amorphous Si54Al25Ba21 oxide was studied in ML-DFT-r2SCAN (remark: a learned potential made the glass), where its static dielectric constant equals 7.26.
the KZn2Po2 (113) surface (space group P-1, triclinic) was studied in ML-r²SCAN+rVV10, where its surface energy equals 0.31 J/m2.
P63/mmc GaSe(0001) on I41/a NbO2(101) was studied in ML-r²SCAN+rVV10 (remark: this method failed a lab check), where its work of separation equals 0.34 J/m².
Within ML-r²SCAN+rVV10, P42/mnm MgF2(101) on Fm-3m Cu(110), fit 4 (remark: this method failed a lab check) is found to have a work of separation of 0.70 J/m².
The (010) surface of Fe3Ni (space group Cmcm) was studied in ML-DFT-r2SCAN, where its surface energy equals 2.41 J/m2.
Rb2BaZnF6 (space group Fm-3m, cubic) was studied in ML-DFT-r2SCAN, where its mean electron effective mass equals 0.50 m_e.
melt-quenched amorphous Ge–Sb–Te–Se (12 at.% Ge, 13 at.% Sb, 26 at.% Te and 49 at.% Se) was studied in ML-r²SCAN with HSE06's shift (remark: a learned potential made the glass; this method failed a lab check), where its predicted Tauc gap equals 1.09 eV.
Within ML-r²SCAN with hybrid band edges, amorphous Ho0.8Ca0.2O1.4 on Si (remark: a learned potential made the glass; this method failed a lab check; 4f levels left out) is found to have an electron barrier of 1.47 eV.
Within ML-r²SCAN with HSE06 band edges, a substitutional Fe impurity at the Li site in ordered LiTa0.25Nb0.75O3 (space group R3, rhombohedral) (in the growth that favours it most) (remark: further charges may be stable) is found to have a formation energy with Fermi level in mid gap of -1.70 eV.
Within ML-r²SCAN+rVV10, melt-quenched amorphous Si0.74Sr0.16Ca0.05Zn0.05Ox (remark: a learned potential made the glass) is found to have a formation energy of -3.02 eV/atom.
Ti-terminated 211 MAX-type Ti2GaC(0001) with an Ir(111) overlayer was studied in ML-r²SCAN+rVV10 (remark: this method failed a lab check), where its work of separation equals 6.35 J/m².
Within ML-DFT-HSE06, a substitutional Sb impurity at the Ge site in Ge(SeO3)2 (space group Pa-3, cubic) (remark: further charges may be stable) is found to have a transition level above valence band (0/-1) of 4.16 eV.
melt-quenched amorphous Ge–Si–Se (48 at.% Ge, 15 at.% Si and 37 at.% Se) was studied in ML-r²SCAN with HSE06's shift (remark: a learned potential made the glass; this method failed a lab check), where its predicted Tauc gap equals 0.81 eV.
C16H20MgSn6N6O22 (space group P-1, triclinic) was studied in ML-r²SCAN+rVV10, where its mean electron effective mass equals 6.8 m_e.
a-Ni–Co–Si–B (35 at.% Ni, 26 at.% Co, 6 at.% Si and 33 at.% B) was studied in ML-DFT-r2SCAN (remark: a learned potential made the glass), where its formation energy equals -0.13 eV/atom.
The Ba vacancy in BaBeSe2 (space group P3m1, trigonal) (in the growth that favours it most) was studied in ML-r²SCAN+rVV10 with HSE06 band edges (remark: further charges may be stable), where its formation energy with Fermi level in mid gap equals 0.38 eV.
Y2Ru3PtGe4 (space group P-4m2) was studied in ML-DFT-r2SCAN, where its formation energy equals -0.76 eV/atom.
Within ML-DFT-HSE06, K2Bi4O11 (space group C2/m) is found to have a predicted band gap of 1.93 eV.
The (103) surface of NbV3Cr4 (space group P4/mmm) was studied in ML-DFT-r2SCAN, where its surface energy equals 2.48 J/m2.
Within ML-DFT-r2SCAN, BaMg5Rh2 (space group Cmcm, orthorhombic) is found to have a shear modulus of 22.2 GPa.
amorphous Zn54Ga39Hf7 oxide was studied in ML-r²SCAN+rVV10 (remark: a learned potential made the glass), where its Young's modulus equals 101 GPa.
Within ML-DFT-HSE06, melt-quenched amorphous P–Te–Se (16 at.% P, 10 at.% Te and 74 at.% Se) (remark: a learned potential made the glass) is found to have a predicted gap without tail states of 1.91 eV.
calcium in titanium at 650 K was studied in ML-DFT-r2SCAN, where its free energy of segregation to grain boundaries equals -0.32 eV.
Within ML-DFT-r2SCAN, Mg6InGa2 (space group Immm) is found to have a bulk modulus of 45.7 GPa.